Machine-learning estimates, not calculations

| Formula | Case | Method | Binding energy of the complex (isolated defects minus complex) for F_i (q = -1) + Li_i (q = +1) → (F_i-Li_i) (q = 0) [eV] |
|---|---|---|---|
| baddeleyite-type HfO2 | pair made of the fluorine interstitial and the lithium interstitial | ML-HSE | 0.67 |